A fitted model's guesses for possibly hypothetical materials:

monoclinic Ca4Ni2IrC5 (C2/m, no. 12) by ML-r2SCAN → spin polarisation of current 1 %
monoclinic Ru2GeP (P21/c, no. 14) by ML-r2SCAN → spin polarisation of current 15 %
triclinic V3Te5 (P-1, no. 2) by ML-r2SCAN → spin polarisation of current 33 %
orthorhombic Co4RhW (Immm, no. 71) by ML-r2SCAN → spin polarisation of current 9 %
tetragonal Ba3Mn4 (I-42d, no. 122) by ML-r2SCAN → spin polarisation of current 15 %
Gd2CBr (P63/mmc) by ML-r2SCAN → spin polarisation of current 43 %
hexagonal Zr6CoAu2 (P-62m, no. 189) by ML-r2SCAN → spin polarisation of current 8 %
tetragonal TiVIr2 (P4/mmm, no. 123) by ML-r2SCAN → spin polarisation of current -6 %
trigonal Y2RuGa6 (P-3m1, no. 164) by ML-r2SCAN → spin polarisation of current 2 %
tetragonal Zr2NiRh3Ga4 (P-4m2, no. 115) by ML-r2SCAN → spin polarisation of current 5 %
monoclinic KWMo2Te3 (P21/m, no. 11) by ML-r2SCAN → spin polarisation of current 3 %
orthorhombic Fe3PdRu2Pt3 (Amm2, no. 38) by ML-r2SCAN → spin polarisation of current 23 %
orthorhombic Zr2Mo2Rh2F13 (Cmcm, no. 63) by ML-r2SCAN → spin polarisation of current -49 %
tetragonal MnNi5Si (P4/mmm, no. 123) by ML-r2SCAN → spin polarisation of current 43 %
orthorhombic TbMnPd4 (Pmma, no. 51) by ML-r2SCAN (remark: 4f moments left out) → spin polarisation of current 15 %
hexagonal HfV15CrFe2 (P63/mmc, no. 194) by ML-r2SCAN → spin polarisation of current -4 %
triclinic Al4InFeCo14 (P-1, no. 2) by ML-r2SCAN → spin polarisation of current 86 %
tetragonal Hf2MnCo (P4/mmm, no. 123) by ML-r2SCAN → spin polarisation of current 12 %
monoclinic BaCuSn2Te3Se6 (Cm, no. 8) by ML-r²SCAN+rVV10 → spin polarisation of current -7 %
ErCoGe (Pnma) by ML-r2SCAN (remark: 4f moments left out) → spin polarisation of current 15 %
monoclinic EuCl2(SO4)4 (C2/m, no. 12) by ML-r2SCAN → spin polarisation of current 93 %
trigonal U2TlN2 (P-3m1, no. 164) by ML-r2SCAN → spin polarisation of current -16 %
Zr6MnAs2 (P-62m) by ML-r2SCAN → spin polarisation of current 22 %
hexagonal Al2Co12Ag7 (P-6, no. 174) by ML-r2SCAN → spin polarisation of current 73 %
tetragonal GdAlIn6Rh6Cl4 (P4/nmm, no. 129) by ML-r2SCAN → spin polarisation of current -1 %
orthorhombic SrCeNi4 (Imma, no. 74) by ML-r2SCAN → spin polarisation of current -11 %
triclinic Mg2AlZn15Fe18Ni6 (P1, no. 1) by ML-r2SCAN → spin polarisation of current 78 %
Cs7KMn8Ir8O48 (R3m) by ML-r2SCAN → spin polarisation of current 70 %
NaPu2F8 (P-1) by ML-r²SCAN+U+rVV10 → spin polarisation of current 100 %
orthorhombic CrSi2Rh5 (Pbam, no. 55) by ML-r2SCAN → spin polarisation of current -3 %
tetragonal ReNi9Ga2 (P4/mmm, no. 123) by ML-r2SCAN → spin polarisation of current 22 %
tetragonal Fe2CdGaO (P4/mmm, no. 123) by ML-r2SCAN → spin polarisation of current 23 %